Estimates for ideal, clean interfaces

| Formula | Theory | Remark | Work of separation W_sep [J/m²] |
|---|---|---|---|
| Fm-3m Ir2P(111) on I4/mcm KN3(100) | ML-estimated r²SCAN+rVV10 | this method failed a lab check: work of separation | 0.88 |
| NdCd(111) (Pm-3m)/YFeO3(110) (Pnma) junction | ML-estimated r²SCAN+rVV10 | this method failed a lab check: work of separation | 2.6 |
| Pm-3m ZrIr3(100) on Fm-3m SnF3(100) | ML-estimated r²SCAN+rVV10 | this method failed a lab check: work of separation | 1.43 |
| K(111) (Im-3m)/Ta2GaC(0001) (P63/mmc) junction | ML-estimated r²SCAN+rVV10 | - | 1.06 |